Compound & Space group & System & Theory & Remark & Result \\
\hline
SnSe monolayer/WSi₂(110) interface & - & - & ML-r2SCAN+rVV10 with HSE06 band edges & this method failed a lab check & electron Schottky barrier 0.58 eV \\
SbP (antimony phosphide) & P2₁2₁2₁ & Ge incorporated on the P sublattice (Ge_P) & ML-DFT-HSE06 & further charges may be stable & acceptor ionization energy (0/-1) 0.07 eV \\
Mg & P63/mmc & dilute Sn solute & ML-DFT-r2SCAN & - & solution energy relative to the elemental solute -0.31 eV \\
C₄F₉O₃RbS & P2₁/c & - & ML-DFT-r2SCAN & - & static εr 3.64 \\
amorphous Ga69P19Ti12 oxide & - & - & ML-DFT-r2SCAN & a learned potential made the glass & low-frequency dielectric constant 9.9 \\
a-Ga₀.₉P₀.₁O₁.₆ gate dielectric on 4H-SiC & - & - & ML-r2SCAN with hybrid band edges & a learned potential made the glass; this method failed a lab check & CBO (Ga₀.₉P₀.₁O₁.₆ − 4H-SiC) -0.57 eV \\
BeCo₃Ge₄ & R3m & - & ML-DFT-r2SCAN & - & predicted band gap 0.00 eV \\
corundum-type In₂O₃(11−20)–Ta(110) interface & - & - & ML-r2SCAN+rVV10 with HSE06 band edges & - & electron Schottky barrier -0.71 eV \\
BaO(100) on top of InP(100), coincidence cell 2 & - & - & ML-r2SCAN+rVV10 with HSE06 band edges & - & VBO (BaO − InP) -1.36 eV \\
F₂H₁₃O₃SbSe₁₆ & P-1 & - & ML-r2SCAN+rVV10 & - & predicted band gap 1.42 eV \\
InAsO₄ (indium(III) arsenate) & I4₁/amd & - & ML-DFT-r2SCAN & without LO-TO splitting & ω_max(Γ) 921 1/cm \\
GaMn₃Pd₂(111) surface & Fd-3m & - & ML-RPBE & - & RPBE ΔE_ads(*H) -0.31 eV \\
Zr-terminated SrZrO₃(101)–Pb(111) interface & - & - & ML-r2SCAN+rVV10 with HSE06 band edges & - & electron Schottky barrier 1.97 eV \\
KS₁₃TaW₅ & P4/m & - & ML-DFT-HSE06 & - & predicted band gap 1.89 eV \\
FeGeMnNi₃O₈ & R3m & - & ML-r2SCAN+U & - & modulus of rigidity (G) 73 GPa \\
WSSe monolayer (Se side down)/In(001) interface & - & - & ML-r2SCAN+rVV10 with HSE06 band edges & this method failed a lab check & electron Schottky barrier 0.84 eV \\
a-Zr₀.₈₄Sr₀.₁₆O₁.₈₄ & - & - & ML-DFT-r2SCAN & a learned potential made the glass & low-frequency dielectric constant 21.5 \\
InLaSTe & P-42m & - & ML-r2SCAN+rVV10 & - & modulus of rigidity (G) 21.6 GPa \\
P4/nmm AgLaOS(001) on Fd-3m Si(100), fit 4 & - & - & ML-r2SCAN+rVV10 & this method failed a lab check & interface separation energy 1.87 J/m^2 \\
Zr₃AlN(001) with a cubic CdS(100) overlayer & - & - & ML-r2SCAN+rVV10 & this method failed a lab check & interface separation energy 2.72 J/m^2 \\
Pd2Si & Fm-3m & - & ML-DFT-r2SCAN & - & predicted band gap 0.00 eV \\
a-La₀.₉₁Hf₀.₀₉OxNy (N/(N+O) = 0.8) & - & - & ML-DFT-r2SCAN & a learned potential made the glass & low-frequency dielectric constant 27.8 \\
a-In₀.₅₂Al₀.₂₇Zn₀.₂₁O₁.₃₉₅ & - & - & ML-DFT-r2SCAN & a learned potential made the glass & low-frequency dielectric constant 13.5 \\
Si0.8125Ge0.1875/Si0.59375Ge0.40625 on GaAs(110) & - & - & ML-HSE06 + SOC & this method failed a lab check & VBO (Si₀.₈₁₂₅Ge₀.₁₈₇₅ − Si₀.₅₉₃₇₅Ge₀.₄₀₆₂₅) -0.11 eV \\
CaGaSb₂ & P2₁/m & neutral Ca-site vacancy (V_Ca), Ca-rich & ML-DFT-r2SCAN & - & formation energy 3.22 eV \\
SrO(100) with a TiB(001) overlayer, coincidence cell 2 & - & - & ML-r2SCAN+rVV10 & this method failed a lab check & interface separation energy 1.45 J/m^2 \\
a-Y₀.₃₄Al₀.₃₁Zr₀.₂₃Si₀.₁₂O₁.₆₇₅ & - & - & ML-r2SCAN+rVV10 & a learned potential made the glass & elastic modulus 121 GPa \\
AuCuF₈Rb₂ & Immm & - & ML-DFT-r2SCAN & - & predicted band gap 1.50 eV \\
Ca₃Mo₂O₁₂W & I4₁/amd & - & ML-DFT-r2SCAN & - & formation energy from the elements -2.72 eV/atom \\
In2SnTe6 & C2/c & - & ML-r2SCAN+rVV10 & - & bulk modulus K 17.5 GPa \\
GaHg₂IS₃ & P2₁ & - & ML-r2SCAN+rVV10 & - & bulk modulus K 28.1 GPa \\
Sn(100) on CaO(001) (rock salt structure) & - & - & ML-r2SCAN+rVV10 with HSE06 band edges & - & electron Schottky barrier 2.56 eV \\